Q: What does ML-DFT-r2SCAN give for Fe$_7$(AsO$_4$)$_6$(1$\bar{1}$1) (P1, no. 1)?
A: The ionization potential (IP) is 5.70 eV.

Task: estimate the ML-DFT-r2SCAN result for H$_2$ZrSi$_3$O$_9$(10$\bar{1}$0) (P6$_3$/m, no. 176).
Answer: ionization potential (IP) 7.84 eV

Q: What does ML-DFT-r2SCAN give for CaAl$_2$Sc$_2$O$_7$(111) (Cc, no. 9)?
A: The ionization potential (IP) is 5.96 eV.

Q: What does ML-DFT-r2SCAN give for Rb$_2$NaGdP$_{11}$H$_9$(110) (Fm$\bar{3}$m, no. 225)?
A: The ionization potential (IP) is 4.91 eV.

Task: estimate the ML-r2SCAN+rVV10 result for SrTh$_2$Te$_5$(010) (P2$_1$/c, no. 14).
Answer: ionization potential (IP) 5.05 eV

Task: estimate the ML-DFT-r2SCAN result for Y$_2$BiTlS$_6$(111) (Ibca, no. 73).
Answer: ionization potential (IP) 5.88 eV

Q: What does ML-DFT-r2SCAN give for the (11-23) surface of Cs4Rb3KBr8 (R-3m)?
A: The ionization potential (IP) is 5.70 eV.

Q: What does ML-DFT-r2SCAN give for HfZrSn$_2$O$_8$(100) (Cmmm, no. 65)?
A: The ionization potential (IP) is 7.57 eV.

Task: estimate the ML-DFT-r2SCAN result for Si$_9$Ge$_2$N$_{13}$(20$\bar{1}$) (C2/m, no. 12).
Answer: ionization potential (IP) 5.18 eV

Q: What does ML-DFT-r2SCAN give for Li$_2$NiGeO$_4$(013) (Imma, no. 74)?
A: The ionization potential (IP) is 4.98 eV.

Q: What does ML-DFT-r2SCAN give for the (110) surface of Ge5S4N4 (Pca21)?
A: The ionization potential (IP) is 6.05 eV.

Q: What does ML-r2SCAN+rVV10 give for K$_2$HfTe$_3$O$_{12}$(20$\bar{2}$5) (R$\bar{3}$m, no. 166)?
A: The ionization potential (IP) is 5.40 eV.

Q: What does ML-DFT-r2SCAN give for Cd$_3$SiP$_2$S$_2$(102) (P$\bar{4}$m2, no. 115)?
A: The ionization potential (IP) is 5.75 eV.

Q: What does ML-DFT-r2SCAN give for LaCeYPN$_5$(101) (Fmmm, no. 69)?
A: The ionization potential (IP) is 4.38 eV.

Q: What does ML-r2SCAN+rVV10 give for InAlTe$_3$(011) (P1, no. 1)?
A: The ionization potential (IP) is 5.49 eV.

Q: What does ML-DFT-r2SCAN give for KNaTe(001) (P4/nmm, no. 129)?
A: The ionization potential (IP) is 3.60 eV.

Q: What does ML-r2SCAN+rVV10 give for RbNaPb$_2$As$_2$(0001) (P3m1, no. 156)?
A: The ionization potential (IP) is 1.80 eV.

Task: estimate the ML-DFT-r2SCAN result for NaLiO(001) (Pnma, no. 62).
Answer: ionization potential (IP) 2.89 eV

Q: What does ML-DFT-r2SCAN give for Sc$_3$GaZr$_3$O$_{12}$(10$\bar{1}$0) (R3, no. 146)?
A: The ionization potential (IP) is 6.56 eV.

Q: What does ML-r2SCAN+rVV10 give for Ba$_2$As$_3$O$_9$I(0001) (P$\bar{3}$, no. 147)?
A: The ionization potential (IP) is 6.99 eV.

Q: What does ML-r2SCAN+rVV10 give for Sr$_5$MnB$_{15}$C$_6$N$_{11}$(010) (P$\bar{1}$, no. 2)?
A: The ionization potential (IP) is 2.28 eV.

Task: estimate the ML-r2SCAN+rVV10 result for BaMgScGaS$_5$(041) (Cmcm, no. 63).
Answer: ionization potential (IP) 5.66 eV

Task: estimate the ML-DFT-r2SCAN result for Ra$_2$ZnP$_2$(130) (Cmc2$_1$, no. 36).
Answer: ionization potential (IP) 2.77 eV

Q: What does ML-r2SCAN+rVV10 give for TiAl$_4$C$_4$(130) (I4/m, no. 87)?
A: The ionization potential (IP) is 4.49 eV.